Crystal, Space group, Theory, Result
FeP2SeO8, R3, ML-r2SCAN+U and HSE06, clamped-ion dielectric permittivity ε(∞) 3.25
Mg2HgO3, "Fdd2, no. 43", ML-HSE, clamped-ion dielectric permittivity ε(∞) 3.78
RbTa(PO4)2, "C2/m, no. 12", "ML-HSE06, on the structure from r2SCAN", ion-clamped dielectric constant from the HSE06 hybrid functional 2.62
C24H28Nd2O26, "P21, no. 4", ML-r2SCAN and r2SCAN+rVV10, clamped-ion dielectric permittivity ε(∞) 2.70
SrAl(BO3)F2, "P63/m, no. 176", ML-HSE, clamped-ion dielectric permittivity ε(∞) 2.48
silver phosphate, "R3c, no. 161", ML-r²SCAN, clamped-ion dielectric permittivity ε(∞) 4.17
MnWO3, "P-31m, no. 162", "ML-HSE06, on the structure from r2SCAN+U", clamped-ion dielectric permittivity ε(∞) 6.62
Rb2HgGeTe4, I-42m, ML-HSEsol, clamped-ion dielectric permittivity ε(∞) 6.98
Cu2MoO4, I-42m, ML-r2SCAN and r2SCAN+rVV10, clamped-ion dielectric permittivity ε(∞) 5.74
Sb2Se2S, "P63mc, no. 186", ML-HSE, clamped-ion dielectric permittivity ε(∞) 17.6
ordered Ta1.5Nb0.5FeIrO8, "P-1, no. 2", ML-r2SCAN+U and HSE06, clamped-ion dielectric permittivity ε(∞) 5.97
Cs4CdP2, "R-3m, no. 166", ML-HSE, clamped-ion dielectric permittivity ε(∞) 4.66
PdSc2O4, "P1, no. 1", ML-r²SCAN, electronic contribution to the dielectric constant from r2SCAN 6.14
CsK2Nd(PO4)2, "P-3m1, no. 164", ML-r²SCAN, clamped-ion dielectric permittivity ε(∞) 2.69
FeP7F5, "P-1, no. 2", ML-HSE, clamped-ion dielectric permittivity ε(∞) 4.29
BiScS3, "P21/m, no. 11", ML-r²SCAN, electronic contribution to the dielectric constant from r2SCAN 8.2